ML estimates for possibly hypothetical materials (not first-principles results):

ZnGa2TeS6 in P1 was studied in ML-r2SCAN meta-GGA, where its r2SCAN gap without SOC equals 1.98 eV.
Within ML-r2SCAN+rVV10, YSi(010) (CrB type) covered by Y(0001) is found to have an interface spacing of 2.57 Å.